Machine-learning estimates, not calculations

| Formula | Symmetry | System | Theory | Result |
|---|---|---|---|---|
| hexagonal La2O3 | - | substitutional Y on the La site with an interstitial Li atom as its nearest neighbour | ML-predicted HSE06 | binding energy (positive if they attract) (Y_La(0) + Li_i(+1) → Y_La–Li_i(+1)) 0.21 eV |
| m-HfO2 | - | Y at a Hf site beside a Se_O substitution | estimated HSE06 | binding energy of the pair in charge state +7 1.91 eV |
| monoclinic ZrO2 | - | Se_O-O_i complex | surrogate HSE06 | binding energy (positive if they attract) (Se_O(+2) + O_i(+2) → Se_O–O_i(+4)) 1.6 eV |
| zinc-blende GaAs | F-43m | extra, interstitial H atom paired with a Li interstitial | ML-predicted HSE06 | pair binding energy (H_i(-1) + Li_i(+1) → H_i–Li_i(0)) 0.8 eV |
| wurtzite GaN | P63mc | Be on Ga's site next to Te on N's site | ML-predicted HSE06 | fixed-charge binding energy for Be_Ga(0) + Te_N(+2) + h⁺ → Be_Ga–Te_N(+3) 2.19 eV |
| 4H-SiC | - | Ge on C's site next to K on Si's site | surrogate HSE06 | binding energy (positive if they attract) (Ge_C(+1) + K_Si(+1) + h⁺ → Ge_C–K_Si(+3)) 1.49 eV |
| α-Al2O3 | - | N at a site normally held by O adjacent to the P_O substitutional defect | ML-predicted HSE06 | association energy for N_O(0) + P_O(0) → N_O–P_O(0) 1.66 eV |
| α-quartz SiO2 | - | nearest-neighbor pair of rhenium substituting for silicon and barium at a silicon site | ML-estimated HSE06 | complex binding energy, Ba_Si(-2) + Re_Si(0) → Ba_Si–Re_Si(-2) 0.49 eV |
| wurtzite AlN | P63mc | Ca substituting for Al next to Ta replacing an Al atom | surrogate HSE06 | binding energy (positive if they attract) (Ca_Al(-1) + Ta_Al(+1) → Ca_Al–Ta_Al(0)) 0.73 eV |
| bulk 2H-WS2 | - | Ca replacing a W atom paired with substitutional Ti on the W sublattice | ML-HSE06 | pair binding energy (Ca_W(-1) + Ti_W(-1) → Ca_W–Ti_W(-2)) 0.28 eV |
| alpha-Ge | - | extra K atom between lattice sites paired with the Te_Ge substitutional defect at nearest-neighbour distance | estimated HSE06 | binding energy (positive if they attract) (Te_Ge(+2) + K_i(+1) + 2 e⁻ → Te_Ge–K_i(+1)) 0.07 eV |
| rutile GeO2 | - | Cl_i defect and a single Ti atom replacing Ge side by side | ML-HSE06 | binding energy (positive if they attract) (Ti_Ge(0) + Cl_i(+2) → Ti_Ge–Cl_i(+2)) 0.41 eV |
| silicon | - | complex of substitutional Ag on the Si sublattice and Sc replacing a Si atom | ML-predicted HSE06 | fixed-charge binding energy (q = -1) 1.14 eV |
| CuAu-I ordered InGaAs2 | P-4m2 | Ag_Ga-Zr_Ga pair, an ordered alloy | estimated HSE06 | energy lowering upon pairing, Ag_Ga(-1) + Zr_Ga(+1) → Ag_Ga–Zr_Ga(0) 0.32 eV |
| wurtzite BeO | P63mc | Sc_Be-V_Be complex | ML-predicted HSE06 | energy gain upon Sc_Be(-1) + v_Be(-2) → Sc_Be–v_Be(-3) -0.25 eV |
| 2H-MoS2 | - | nearest-neighbor pair of an extra, interstitial copper atom and substitutional selenium on the sulfur sublattice | ML-HSE06 | binding energy associated with Se_S(0) + Cu_i(0) → Se_S–Cu_i(0) 0 eV |
| BN | F-43m | C_B-Ta_B pair | ML-predicted HSE06 | neutral complex dissociation energy 1.82 eV |
| zinc-blende SiGe | F-43m | nearest-neighbor pair of a Be interstitial and Se substituting for Ge, an ordered alloy | surrogate HSE06 | binding energy (positive if they attract) (Se_Ge(+1) + Be_i(0) → Se_Ge–Be_i(+1)) 0.53 eV |
| zinc-blende CdTe | - | As_Te-Mn_Cd complex | surrogate HSE06 | association energy for As_Te(-1) + Mn_Cd(+1) → As_Te–Mn_Cd(0) 0.57 eV |
| periclase (MgO) | - | Y substituting for Mg directly beside B at a site normally held by Mg | surrogate HSE06 | binding energy (positive if they attract) (B_Mg(+1) + Y_Mg(+1) → B_Mg–Y_Mg(+2)) 0.07 eV |
| zinc-blende ZnS | - | Nb on Zn's site next to Zr on Zn's site | ML-estimated HSE06 | binding energy for E_F pinned at the valence band's top -0.64 eV |
| rutile TiO2 | - | W on Ti's site next to a vacancy of O | ML-predicted HSE06 | binding energy (attraction positive) for W_Ti(0) + v_O(+1) → W_Ti–v_O(+1) 0.33 eV |
| bixbyite In2O3 | - | single Re atom replacing In in the first coordination shell of Sc substituting for In | surrogate HSE06 | binding energy of the complex formed via Re_In(+1) + Sc_In(0) → Re_In–Sc_In(+1) 0.15 eV |
| 2H-WSe2 | P63/mmc | Cl_Se-Sc_W pair | estimated HSE06 | neutral binding energy 2.23 eV |